Estimates, from a fitted model

For each compound: ML-estimated modulus of compression [GPa]; ML-estimated highest phonon frequency ω_max [cm⁻¹]; ML-estimated thermal conductivity [W/mK]
Al6Si3SnSb2Te19 23, 476, 0.67
MgReSiPO5 100, 1159, 4.17
Sc3NiN 120, 476, 9.4
GeMoW6 290, 286, 18.7
SrY2OsO6 150, 713, 2.66
Cs2Li2SiS4 21, 612, 0.85
Ta0.94Te0.06 180, 217, 11.8
NiH2 140, 1176, 40.3
Hg0.01Cd0.99In2S4 79, 338, 2.94
BiBrF6 18, 597, 0.68
GaAs4O8 31, 867, 2.11
Er4CoMg 57, 218, 0.98
In2Rh4Se9 80, 259, 2.20
Ag2ZnV2O7 80, 883, 1.05
Hf0.41Ti0.59H2 130, 1501, 19.3
CuNiPt6 250, 224, 54
Ca2Nb3C 100, 543, 11.2
LiNa3(RhO3)2 90, 610, 3.09
Sr3Sc2B2P2O14 110, 1300, 2.45
Rb0.4Cs0.6Br 15, 93.3, 0.81
TiGeO4 220, 859, 4.97
MgO2 150, 889, 14.5
YCr2 90, 275, 5.6
MnHN2 78, 2703, 12.4